Properties predicted by machine learning for materials that may not exist:

ML-r²SCAN gives Zr2Ti2Al2SiGe [I4mm] a mean sound speed of 4.41 km/s.

ML-r²SCAN gives monoclinic La3Co4In2 [C2/m] a mean sound speed of 1.99 km/s.

ML-r²SCAN gives orthorhombic GdYPt [Pnma] a mean sound speed of 1.75 km/s.

ML-r2SCAN+rVV10 gives orthorhombic Sr4Ir [Cmce] a mean sound speed of 1.76 km/s.

ML-r²SCAN gives trigonal TlAu3S2 [P-3m1] a mean sound speed of 1.090 km/s.

ML-r²SCAN gives monoclinic Ca2MgWO6 [C2/m] a mean sound speed of 4.22 km/s.

ML-r²SCAN gives rhombohedral ordered Ta1.5Nb1.5Sn [R32] a mean sound speed of 1.83 km/s.

ML-r2SCAN+rVV10 gives monoclinic ordered Sr0.5Ca0.5GdSe2 [P2/m] a mean sound speed of 2.84 km/s.

ML-r²SCAN gives orthorhombic SrAgGaGe2 [Cmme] a mean sound speed of 2.37 km/s.

ML-r²SCAN gives trigonal PdSn4 [P3121] a mean sound speed of 1.90 km/s.

ML-r²SCAN predicts that Fe9Co2 [C2/m] has a mean sound speed of 3.65 km/s.

ML-r2SCAN+U predicts that monoclinic CoNiBi2 [C2/m] has a mean sound speed of 1.90 km/s.

ML-r²SCAN gives YNiSi [P4/nmm] a mean sound speed of 3.61 km/s.

ML-r²SCAN predicts that La12Ga3SiGe6C6 [C2/m] has a mean sound speed of 2.81 km/s.

ML-r²SCAN predicts that monoclinic Y2NiSi2 [C2/m] has a mean sound speed of 4.03 km/s.

ML-r²SCAN gives Nb2CuPtSe4S2 [C2/m] a mean sound speed of 2.02 km/s.

ML-r²SCAN gives tetragonal Ti9Al2Pt6Au [P4/mcc] a mean sound speed of 3.00 km/s.

ML-r²SCAN predicts that triclinic HfThZrMnGe5 [P1] has a mean sound speed of 2.86 km/s.

ML-r²SCAN gives Zr3Fe5Ge4 [Cm] a mean sound speed of 3.46 km/s.

ML-r²SCAN predicts that tetragonal NbMn2Fe9 [P4/mmm] has a mean sound speed of 3.26 km/s.

ML-r²SCAN gives orthorhombic MgGa2Se4 [Pbam] a mean sound speed of 2.41 km/s.

ML-r²SCAN predicts that Ca2Ge [P-3] has a mean sound speed of 3.22 km/s.

ML-r²SCAN gives orthorhombic Ir5CuGa2 [Cmmm] a mean sound speed of 2.85 km/s.

ML-r2SCAN+U gives monoclinic Ni2Ir3O8 [C2/m] a mean sound speed of 2.77 km/s.